According to ML-r2SCAN, Pt2BiSb (P-6m2) has a shear modulus of 32.8 GPa.